Surrogate-model predictions for possibly hypothetical materials (not simulated directly):

According to ML-r²SCAN+U, ScBiTe4 [I41/amd, #141] has a modulus of rigidity (G) of 16 GPa.
According to ML-DFT-r2SCAN, Zn3In2Si6O18 [Cccm, #66] has a modulus of rigidity (G) of 48 GPa.
At the ML-DFT-PBEsol level, TiW4Zn [Cmmm, #65] shows a modulus of rigidity (G) of 105 GPa.
According to ML-DFT-r2SCAN, Ta3Fe2Ru2 [I4/mmm, #139] has a modulus of rigidity (G) of 92 GPa.